Within ML-r2SCAN, amorphous Si92H8 at 2.272 g/cm³ (remark: a learned potential made the glass) is found to have a static relative permittivity of 15.8.
amorphous La–Y–O (36.4 at.% La, 3.6 at.% Y and 60 at.% O) was studied in ML-r2SCAN (remark: a learned potential made the glass), where its static relative permittivity equals 25.7.
Within ML-r2SCAN, amorphous In–Sn–Zn–Ga–O (22.5 at.% In, 10.1 at.% Sn, 4.3 at.% Zn, 1.9 at.% Ga and 61.2 at.% O) (remark: a learned potential made the glass) is found to have a static relative permittivity of 15.5.
amorphous Ti–Zn–Ta–O (23.2 at.% Ti, 8.9 at.% Zn, 3.6 at.% Ta and 64.3 at.% O) was studied in ML-r2SCAN (remark: a learned potential made the glass), where its static relative permittivity equals 26.5.
Within ML-r2SCAN, amorphous Sn34Zn23Zr23Ga20 oxide (remark: a learned potential made the glass) is found to have a static relative permittivity of 15.8.
Within ML-r2SCAN, amorphous Sn45Ge19W18Ga18 oxide (remark: a learned potential made the glass) is found to have a static relative permittivity of 11.8.
Within ML-r2SCAN, amorphous Si89B11 oxynitride with 48% N (remark: a learned potential made the glass) is found to have a static relative permittivity of 5.75.
amorphous Ga–In–Zn–O (19.8 at.% Ga, 18.2 at.% In, 2.4 at.% Zn and 59.5 at.% O) was studied in ML-r2SCAN (remark: a learned potential made the glass), where its static relative permittivity equals 13.8.
amorphous B51La42Si7 oxide was studied in ML-r2SCAN (remark: a learned potential made the glass), where its static relative permittivity equals 13.0.
Within ML-r2SCAN, amorphous Si–Ti–Ge–O (25 at.% Si, 7.67 at.% Ti, 0.67 at.% Ge and 66.67 at.% O) (remark: a learned potential made the glass) is found to have a static relative permittivity of 5.38.
Within ML-r2SCAN, amorphous MgTeS (atomic ratio Mg:Te:S = 35:34:31) (remark: a learned potential made the glass) is found to have a static relative permittivity of 15.7.
amorphous Sn76N16Zn8 oxide was studied in ML-r2SCAN (remark: a learned potential made the glass), where its static relative permittivity equals 14.2.
amorphous Mg–Si–O (22.4 at.% Mg, 18.4 at.% Si and 59.2 at.% O) was studied in ML-r2SCAN (remark: a learned potential made the glass), where its static relative permittivity equals 7.38.
Within ML-r2SCAN, amorphous Zr–Mg–Te–Hf–O (14.3 at.% Zr, 13.2 at.% Mg, 6.4 at.% Te, 3.8 at.% Hf and 62.3 at.% O) (remark: a learned potential made the glass) is found to have a static relative permittivity of 17.8.
Within ML-r2SCAN, amorphous Ca–La–O (37.5 at.% Ca, 10 at.% La and 52.5 at.% O) (remark: a learned potential made the glass) is found to have a static relative permittivity of 16.4.
amorphous Ge32Te35Se33 was studied in ML-r2SCAN (remark: a learned potential made the glass), where its static relative permittivity equals 15.8.
Within ML-r2SCAN, amorphous InGeSe (atomic ratio In:Ge:Se = 13:47:40) (remark: a learned potential made the glass) is found to have a static relative permittivity of 24.8.
Within ML-r2SCAN, amorphous Hf–Ti–O (28.3 at.% Hf, 5 at.% Ti and 66.7 at.% O) (remark: a learned potential made the glass) is found to have a static relative permittivity of 20.4.
amorphous Na–Hf–Y–O (21.9 at.% Na, 20.5 at.% Hf, 2.2 at.% Y and 55.4 at.% O) was studied in ML-r2SCAN (remark: a learned potential made the glass), where its static relative permittivity equals 13.5.
Within ML-r2SCAN, amorphous La–Sr–Zr–Hf–O (21.7 at.% La, 9.6 at.% Sr, 7.2 at.% Zr, 1.6 at.% Hf and 59.8 at.% O) (remark: a learned potential made the glass) is found to have a static relative permittivity of 22.5.
amorphous B–Al–Mg–O (25.4 at.% B, 11 at.% Al, 4.5 at.% Mg and 59.1 at.% O) was studied in ML-r2SCAN (remark: a learned potential made the glass), where its static relative permittivity equals 5.24.
amorphous Na44C22W34 at 2.679 g/cm³ was studied in ML-r2SCAN (remark: a learned potential made the glass), where its static relative permittivity equals 14.5.
Within ML-r2SCAN, amorphous InTeS (atomic ratio In:Te:S = 45:14:41) (remark: a learned potential made the glass) is found to have a static relative permittivity of 19.0.
Within ML-r2SCAN, amorphous Hf74Zr22Al4 oxynitride with 50% N (remark: a learned potential made the glass) is found to have a static relative permittivity of 25.7.